Machine-learning estimates, not calculations

{"formula": "Fd-3m SrPd2(111) on Fm-3m Ca(100)", "xc": "ML-estimated r2SCAN+rVV10", "work of separation per unit area [J/m^2]": 1.65}
{"formula": "Nb2Se3(10-1) [P21/m] on top of Ba2ZrS4(001) [I4/mmm]", "xc": "ML-estimated r2SCAN+rVV10", "remark": "this method failed a lab check: work of separation", "work of separation per unit area [J/m^2]": 0.43}
{"formula": "Ta2C(0001) [P-3m1] on top of K2Se(110) [Fm-3m]", "xc": "ML-estimated r2SCAN+rVV10", "remark": "this method failed a lab check: work of separation", "work of separation per unit area [J/m^2]": 1.16}
{"formula": "Ti3Se4(11-20) [P63/m] on top of RbHoO2(0001) [R-3m]", "xc": "ML-estimated r2SCAN+rVV10", "remark": "this method failed a lab check: work of separation", "work of separation per unit area [J/m^2]": 0.5}
{"formula": "Pnnm PtO2(010) on P42/mnm MgF2(110)", "xc": "ML-estimated r2SCAN+rVV10", "work of separation per unit area [J/m^2]": 0.38}
{"formula": "Pm-3m PrCd(111) on P63/mmc Ti2AlN(0001)", "xc": "ML-estimated r2SCAN+rVV10", "work of separation per unit area [J/m^2]": 2.71}
{"formula": "NaNO3(10-11) [R-3c] on top of CuAlO2(11-20) [P63/mmc]", "xc": "ML-estimated r2SCAN+rVV10", "work of separation per unit area [J/m^2]": 0.49}
{"formula": "YB2(10-10) [P6/mmm] on top of NiB(111) [Cmcm]", "xc": "ML-estimated r2SCAN+rVV10", "work of separation per unit area [J/m^2]": 4.41}